Estimated by a model fitted to DFT

According to ML-estimated HSE06, a beryllium–hydrogen defect pair (Be_Si–H_i) in hafnon (HfSiO4) has an Eb for Be_Si× + H_i• ⇌ (Be_Si-H_i)• (isolated defects minus complex) of 1.22 eV. At the surrogate HSE06 level, a strontium–lithium defect pair (Sr_Mo–Li_i) in molybdenite (MoS2) [P6_3/mmc, no. 194] (remark: shallow levels aren't counted) shows a (0/+) CTL above the VBM of 0.06 eV. At the surrogate HSE06 level, a phosphorus–sodium defect pair (P_Si–Na_i) in alpha-quartz SiO2 shows an Eb for Fermi energy at the conduction band edge (isolated defects minus complex) of 0.53 eV. According to ML-HSE06, As on Zn's site next to Y on Zn's site in wurtzite ZnO [P63mc] (remark: shallow levels aren't counted) has a (+/2+) CTL above the VBM of 2.38 eV. According to estimated HSE06, a cadmium–germanium defect pair (Cd_Hf–Ge_Zr) in ordered Hf0.5Zr0.5O2 [Pc, no. 7] (ordered mixed crystal) (remark: shallow levels aren't counted) has an acceptor ionization energy (−/0) of 1.14 eV. According to ML-r²SCAN, N_i migration in 3C-SiC (-2 charge state) has a migration barrier of 2.15 eV. At the ML-estimated HSE06 level, a cadmium–sodium defect pair (Cd_Al–Na_Al) in θ-Al2O3 [C2/m, no. 12] shows an Eb for Fermi energy at mid-gap (isolated defects minus complex) of -0.96 eV. According to ML-estimated r²SCAN, silicon-vacancy-assisted migration of silicon-site palladium in diamond-cubic Si (-2 charge state) has a migration barrier of 1.46 eV. At the ML-HSE06 level, Sr on Sc's site next to interstitial H in cubic Sc2O3 [Ia-3] shows an Eb for Sr_Sc• + H_i• ⇌ (Sr_Sc-H_i)•• (isolated defects minus complex) of -0.01 eV. According to estimated HSE06, a boron–indium defect pair (B_Ga–In_i) in InGaZnO4 [P2/m, no. 10] (ordered mixed crystal) has an Eb for Fermi energy at the conduction band edge (isolated defects minus complex) of 1.88 eV. At the surrogate HSE06 level, a chlorine–titanium defect pair (Cl_N–Ti_Si) in sinoite (Si2N2O) shows an Eb for Cl_N•• + Ti_Si× ⇌ (Cl_N-Ti_Si)•• (isolated defects minus complex) of 0.61 eV. At the estimated r²SCAN level, carbon-vacancy-assisted migration of carbon-site chromium in diamond-cubic C (neutral) shows a migration barrier of 8.45 eV. At the ML-HSE06 level, a molybdenum–oxygen defect pair (Mo_Hf–O_i) in monoclinic HfO2 [P2_1/c, no. 14] shows an Eb for Mo_Hf• + O_i′′ ⇌ (Mo_Hf-O_i)′ (isolated defects minus complex) of 0.72 eV. According to ML-estimated HSE06, P_i migration in diamond-cubic Ge (neutral) has a migration barrier of 0.72 eV. At the surrogate HSE06 level, As on O's site next to Ca on Mg's site in MgO [Fm-3m] (remark: shallow levels aren't counted) shows a (2+/3+) CTL above the VBM of 1.05 eV. At the surrogate HSE06 level, Ti on Cu's site next to Ti on Cu's site in Cu2O [Pn-3m] (remark: shallow levels aren't counted) shows a (0/+) CTL above the VBM of 1.35 eV. At the ML-HSE06 level, Ta_i migration in zircon-type ZrSiO4 (+2 charge state) shows a migration barrier of 0.57 eV. At the ML-HSE06 level, a carbon–sulfur defect pair (C_O–S_O) in alpha-quartz GeO2 [P3_121, no. 152] shows an Eb for C_O•• + S_O• ⇌ (C_O-S_O)••• (isolated defects minus complex) of 0.87 eV. According to ML-HSE06, a nickel–silicon defect pair (Ni_Ga–Si_Ga) in hexagonal GaN has an Eb for Ni_Ga′ + Si_Ga• ⇌ (Ni_Ga-Si_Ga)× (isolated defects minus complex) of 0.46 eV. At the estimated HSE06 level, a titanium–oxygen defect pair (Ti_Al–O_i) in w-AlN shows an Eb for Ti_Al• + O_i× ⇌ (Ti_Al-O_i)• (isolated defects minus complex) of 0.52 eV. According to surrogate r²SCAN, Al migration by the interstitial mechanism in InP [F-43m] (zinc-blende, charge +1) has a migration barrier of 1.23 eV. According to ML-estimated r²SCAN, Pd_i migration in zincblende GaSb (+1 charge state) has a migration barrier of 0.25 eV. According to surrogate HSE06, a carbon–copper defect pair (C_O–Cu_i) in monoclinic Ga2O3 has an Eb for neutral defects (isolated defects minus complex) of 1.61 eV. According to ML-HSE06, a magnesium–yttrium defect pair (Mg_Al–Y_La) in rhombohedral LaAlO3 has an Eb for Mg_Al• + Y_La• ⇌ (Mg_Al-Y_La)•• (isolated defects minus complex) of 0.18 eV. According to ML-estimated HSE06, a cobalt–oxygen defect pair (Co_i–O_i) in ceria (CeO2) (remark: shallow levels aren't counted) has an acceptor ionization energy (−/0) of 2.67 eV. According to estimated r²SCAN, He_i migration in fcc Ag has a migration barrier of 0.11 eV. At the ML-predicted HSE06 level, a phosphorus–silicon defect pair (P_As–Si_Ga) in zincblende GaAs shows an Eb for Fermi energy at the valence band edge (isolated defects minus complex) of -0.04 eV. According to ML-predicted HSE06, a titanium–carbon defect pair (Ti_La–C_i) in hexagonal La2O3 [P-3m1, no. 164] has an Eb for Ti_La• + C_i× ⇌ (Ti_La-C_i)• (isolated defects minus complex) of 1.22 eV. According to surrogate r²SCAN, W_i migration in bixbyite Y2O3 (+1 charge state) has a migration barrier of 1.89 eV. At the ML-estimated r²SCAN level, nickel-vacancy-assisted migration of nickel-site carbon in fcc Ni shows a migration barrier of 1.23 eV. According to ML-predicted r²SCAN, arsenic-vacancy-assisted migration of arsenic-site nitrogen in zincblende AlAs (+1 charge state) has a migration barrier of 2.68 eV. According to estimated HSE06, a carbon–scandium defect pair (C_O–Sc_In) in cubic In2O3 has an Eb for Fermi energy at mid-gap (isolated defects minus complex) of 0.45 eV.